Compound & Theory & Remark & Electron barrier [eV] \\
\hline
Fe3Si/diamond (100) stack & ML-r2SCAN with HSE06 band edges & this method failed a lab check & 4.21 \\
Mg2Er/c-BN (001) stack & ML-r2SCAN with HSE06 band edges & this method failed a lab check; 4f levels left out & 3.18 \\
TaPt3/Si (100) stack & ML-r2SCAN with HSE06 band edges & this method failed a lab check & 0.62 \\
ScNi2Ga/ZnO (0001) stack & ML-r2SCAN with HSE06 band edges & this method failed a lab check & -0.81 \\
Y3Si5/GaN (10-10) stack & ML-r2SCAN with HSE06 band edges & this method failed a lab check & 0.70 \\
CoAs/diamond (111) stack & ML-r2SCAN with HSE06 band edges & this method failed a lab check & 4.17 \\
V3Pd/O-terminated diamond (100) stack & ML-r2SCAN with HSE06 band edges & this method failed a lab check & 2.78 \\
CaAg/GaN (0001) stack & ML-r2SCAN with HSE06 band edges & this method failed a lab check & 0.97 \\
Pt3Pb/β-Ga2O3 (001) stack & ML-r2SCAN with HSE06 band edges & this method failed a lab check & 1.16 \\
Ta2Si/InGaP2 (110) stack & ML-r2SCAN with HSE06 band edges & this method failed a lab check & 0.74 \\
Sc3CoC4/α-Ga2O3 (0001) stack & ML-r2SCAN with HSE06 band edges & this method failed a lab check & -0.08 \\
VN/GaN (10-10) stack & ML-r2SCAN with HSE06 band edges & this method failed a lab check & 0.95 \\
Ni/Ge (111) stack & ML-r2SCAN with HSE06 band edges & this method failed a lab check & 0.64 \\
HfCo2/β-Ga2O3 (001) stack & ML-r2SCAN with HSE06 band edges & this method failed a lab check & 0.00 \\
ZrVSi on AlSb(001) & ML-r2SCAN with HSE06 band edges & this method failed a lab check & 0.98 \\
LaRu2/Ge (111) stack & ML-r2SCAN with HSE06 band edges & this method failed a lab check & 0.53 \\
Yb3Si5 on 3C-SiC(001) & ML-r2SCAN with HSE06 band edges & this method failed a lab check & 0.23 \\
V3Pt/BP (001) stack & ML-r2SCAN with HSE06 band edges & this method failed a lab check & 1.05 \\
Zr3Si2/diamond (110) stack & ML-r2SCAN with HSE06 band edges & this method failed a lab check & 4.28 \\
CoIn2/ZnO (000-1) stack & ML-r2SCAN with HSE06 band edges & this method failed a lab check & 0.34 \\
V3Si/H-terminated diamond (100) stack & ML-r2SCAN with HSE06 band edges & this method failed a lab check & 4.87 \\
Ni on InGaAs2(110) & ML-r2SCAN with HSE06 band edges & this method failed a lab check & -0.09 \\
ScCu2Ga/AlGaAs2 (110) stack & ML-r2SCAN with HSE06 band edges & this method failed a lab check & 0.67 \\
HfSi2/BAs (001) stack & ML-r2SCAN with HSE06 band edges & this method failed a lab check & 1.19 \\
V3Ir/β-Ga2O3 (001) stack & ML-r2SCAN with HSE06 band edges & this method failed a lab check & 0.04 \\
ScNiGa2 on In2AsP(001) & ML-r2SCAN with HSE06 band edges & this method failed a lab check & -0.19 \\
NbGa3/Si (100) stack, with In segregated at the interface & ML-r2SCAN with HSE06 band edges & this method failed a lab check & 0.47 \\
InBi/InGaP2 (001) stack & ML-r2SCAN with HSE06 band edges & this method failed a lab check & 1.06 \\
Ta2B/Si (110) stack, with Al segregated at the interface & ML-r2SCAN with HSE06 band edges & this method failed a lab check & 0.44 \\
PdCoO2/c-BN (110) stack & ML-r2SCAN with HSE06 band edges & this method failed a lab check & 4.43 \\
NiBi2/GaN (10-10) stack & ML-r2SCAN with HSE06 band edges & this method failed a lab check & 1.17 \\
LuSi/diamond (111) stack & ML-r2SCAN with HSE06 band edges & this method failed a lab check & 4.19 \\